ML-r2SCAN+rVV10 predicts that S8Sn3Sr2 (No. 22) has a vibrational free energy at 50 K of 34.6 meV per atom.

ML-r²SCAN gives Ir2MoOs (No. 115) an imaginary part of the interband dielectric function at 1.25 eV of 41.9.

ML-r2SCAN+rVV10 gives a Fm-3m barium oxide (100)/Pnma lanthanum lutetium oxide (100) stack, fit 3 a shortest interatomic distance across the interface of 2.36 Å.

ML-r²SCAN gives BLuNi4 (No. 191) a longitudinal wave velocity of 5.53 km/s.

ML-r2SCAN+SOC predicts that Zn2MgZrSe5 (Cmc21) has a SOC-induced valence-band spin splitting of 0.00 meV.

ML-r²SCAN gives B2CoLa6Mo6Ru (No. 65) a current spin polarization of 1 %.

ML-r2SCAN+rVV10 gives Pm-3n Nb3Sn(100) on I-42m V3O(110) a contact potential difference Φ(Nb3Sn) − Φ(V3O) of 0.30 eV.

ML-r²SCAN gives Cs2Hf3Pt4 (No. 64) an imaginary part of the interband dielectric function at 5 eV of 7.34.